Machine-learning estimates, not calculations

1. AgYTe$_2$(001) (P-42$_1$m) with a BaGeF$_6$(10-10) (R-3m) overlayer: ML-estimated r2SCAN+rVV10 work of separation 0.6 J/m²
2. LiPb(11-20) (R-3m) with a HoS(100) (Fm-3m) overlayer: ML-estimated r2SCAN+rVV10 work of separation 0.9 J/m²
3. Na$_2$Se(111) (Fm-3m) with a NiMnSb(110) (F-43m) overlayer: ML-estimated r2SCAN+rVV10 (remark: this method failed a lab check: work of separation) work of separation 0.5 J/m²
4. W$_2$C(010) (Pbcn) with a Co(10-11) (P6$_3$/mmc) overlayer: ML-estimated r2SCAN+rVV10 work of separation 4.7 J/m²
5. ZnSnSb$_2$(110) (I-42d) with a Ni$_3$P(110) (I-4) overlayer: ML-estimated r2SCAN+rVV10 (remark: this method failed a lab check: work of separation) work of separation 1.5 J/m²
6. MoB(001) (I4$_1$/amd) with a Pt(100) (Fm-3m) overlayer: ML-estimated r2SCAN+rVV10 work of separation 4.8 J/m²
7. Zn$_3$Mo$_2$O$_9$(10-2) (P2$_1$/m) with a K$_2$PtS$_2$(001) (Immm) overlayer: ML-estimated r2SCAN+rVV10 work of separation 0.6 J/m²
8. MgO$_2$H$_2$(0001) (P-3m1) with a CoSn(0001) (P6/mmm) overlayer: ML-estimated r2SCAN+rVV10 (remark: this method failed a lab check: work of separation) work of separation 0.4 J/m²
9. P6/mmm SrAg5(10-10) on Cmce Ga(001): ML-estimated r2SCAN+rVV10 work of separation 1.6 J/m²
10. Tc(0001) (P6$_3$/mmc) with a LaRh$_2$(111) (Fd-3m) overlayer: ML-estimated r2SCAN+rVV10 work of separation 3.3 J/m²
11. BiOCl(001) (P4/nmm) with a BaZrN$_2$(001) (P4/nmm) overlayer: ML-estimated r2SCAN+rVV10 work of separation 0.5 J/m²
12. Rh$_2$S$_3$(100) (Pbcn) with a Li$_2$Se(110) (Fm-3m) overlayer: ML-estimated r2SCAN+rVV10 work of separation 0.8 J/m²
13. Pnma PtSi(011) on P4/mmm NbRu(110): ML-estimated r2SCAN+rVV10 work of separation 4.1 J/m²
14. P-3m1 Ta2C(0001) on Cmc21 Si2N2O(110): ML-estimated r2SCAN+rVV10 (remark: this method failed a lab check: work of separation) work of separation 2.8 J/m²
15. Mo-ended SrMoO$_3$(001) with a Zn(0001) overlayer: ML-estimated r2SCAN+rVV10 (remark: this method has passed no lab check, and failed one on pairs that react) work of separation 1.3 J/m²
16. MnAs(10-10) (P6$_3$/mmc) with a NdZn(100) (Pm-3m) overlayer: ML-estimated r2SCAN+rVV10 work of separation 2.4 J/m²
17. ZrW$_2$(110) (Fd-3m) with a CuTe(001) (Pmmn) overlayer: ML-estimated r2SCAN+rVV10 work of separation 2.4 J/m²
18. KN$_3$(100) (I4/mcm) with a CaSO$_4$(100) (Cmcm) overlayer: ML-estimated r2SCAN+rVV10 work of separation 0.8 J/m²
19. SrPd$_2$(100) (Fd-3m) with a CuS$_2$(100) (Pa-3) overlayer: ML-estimated r2SCAN+rVV10 work of separation 2 J/m²
20. P63/mcm Ti5Si3(10-10) on Fd-3m C(110): ML-estimated r2SCAN+rVV10 (remark: this method failed a lab check: work of separation) work of separation 5.9 J/m²
21. GeO$_2$(100) (P4$_2$/mnm) with a ScB$_{12}$(110) (Fm-3m) overlayer: ML-estimated r2SCAN+rVV10 (remark: this method failed a lab check: work of separation) work of separation 2.9 J/m²
22. NbPd$_3$(001) (I4/mmm) with a TaO$_2$(110) (P4$_2$/mnm) overlayer: ML-estimated r2SCAN+rVV10 work of separation 2.5 J/m²
23. KErTe$_2$(10-14) (R-3m) with a Pt(110) (Fm-3m) overlayer: ML-estimated r2SCAN+rVV10 (remark: this method failed a lab check: work of separation) work of separation 2 J/m²
24. layered boron nitride-type BN(0001) with a La(111) overlayer: ML-estimated r2SCAN+rVV10 (remark: this method failed its lab check) work of separation 0.3 J/m²